Rough figures, taken from calculations and perturbed at random.

For F-43m GaP(110) on R-3 CaSnO3(01-12), approximate r²SCAN+rVV10 with HSE06 band edges gives the conduction-band edge of the film above that of the substrate as 0.97 eV.
Approximate r²SCAN+rVV10 with HSE06 band edges predicts the conduction-band edge of the film above that of the substrate for Fd-3m Co3O4(110) on R-3m SrCN2(01-12) to be -1.29 eV.
Approximate r²SCAN+rVV10 with HSE06 band edges conduction-band edge of the film above that of the substrate for a TlSbTe2(0001)/Ag3AsS4(010) heterostructure: about 0.1 eV.
Density functional theory with approximate r²SCAN+rVV10 with HSE06 band edges puts the conduction-band edge of the film above that of the substrate for an In4Se3(010)/cubic CdS(100) heterostructure at about 0.66 eV.
Property: conduction-band edge of the film above that of the substrate; system: a ZnAl2Se4(100)/Ba3P2O8(01-15) heterostructure; approximate r²SCAN+rVV10 with HSE06 band edges value: about -4.73 eV.
When an AlF3(01-12)/hexagonal CdS(11-20) heterostructure is treated with approximate r²SCAN+rVV10 with HSE06 band edges, the conduction-band edge of the film above that of the substrate is 3.83 eV.
Estimated conduction-band edge of the film above that of the substrate for a GaP(110)/Ga2Te5(101) heterostructure (approximate r²SCAN+rVV10 with HSE06 band edges): about 0.34 eV.
The approximate r²SCAN+rVV10 with HSE06 band edges functional places the conduction-band edge of the film above that of the substrate for a BeS(111)B/WSe2(0001) heterostructure at 2.19 eV.
[approximate r²SCAN+rVV10 with HSE06 band edges] The conduction-band edge of the film above that of the substrate for a SnSe2(0001)/KErS2(0001) heterostructure (remark: 4f levels left out) is -3.1 eV.
The approximate r²SCAN+rVV10 with HSE06 band edges number for the conduction-band edge of the film above that of the substrate of R-3m CdCN2(01-12) on R-3 CaSnF6(01-12) is 0.7 eV.
For R-3m Cs2O(0001) on P-3m1 ThCu2P2(0001), we find the approximate r²SCAN+rVV10 with HSE06 band edges conduction-band edge of the film above that of the substrate to be 2.5 eV.
